Approximate values from a learned model for possibly hypothetical materials (not calculations):

[ML-HSE] triclinic copper(II) hexafluoroantimonate [P-1]: electronic contribution to the dielectric constant = 2.17
[ML-r²SCAN] Gd6Ti6Bi4S23O10 [P212121]: ε_elec from r2SCAN = 7.76
[ML-r²SCAN+U and HSE06] monoclinic SnVF5 [C2/c]: electronic contribution to the dielectric constant = 2.73
[ML-r²SCAN] orthorhombic Rb3AsSe4 [Pnma]: electronic contribution to the dielectric constant = 4.02
[ML-r²SCAN] tetragonal Mg16HfSn15P32 [I-4]: electronic contribution to the dielectric constant = 8.1
[ML-r²SCAN] orthorhombic BiVWO6 [P2_12_12]: ε_elec from r2SCAN = 6.37
[ML-r²SCAN] orthorhombic NaLaSe2 [C222_1]: ε_elec from r2SCAN = 5.66
[ML-r²SCAN] monoclinic Ca3SmTaB2O10 [P2_1/c]: electronic contribution to the dielectric constant = 3.60
[ML-r²SCAN] La3SiAs3O14 [Pmc21]: ε_elec from r2SCAN = 3.30
[ML-HSE] monoclinic C6H9ClN2O6S [P2_1]: electronic contribution to the dielectric constant = 2.60
[ML-HSE] orthorhombic BaSc2CoO5 [Pnma]: electronic contribution to the dielectric constant = 4.33
[ML-HSE] orthorhombic Ca4Mn3O10 [Cmce]: electronic contribution to the dielectric constant = 5.08
[ML-r²SCAN] orthorhombic calcium iodide [Pna2_1]: ε_elec from r2SCAN = 3.58
[ML-r²SCAN] monoclinic LiAgYCl5 [C2/c]: electronic contribution to the dielectric constant = 2.95
[ML-HSE] orthorhombic Ba2ZnAs2 [Cmc2_1]: electronic contribution to the dielectric constant = 9.1
[ML-r²SCAN+U+rVV10 and HSE06] tetragonal TiW2O6 [P4/n]: electronic contribution to the dielectric constant = 8.8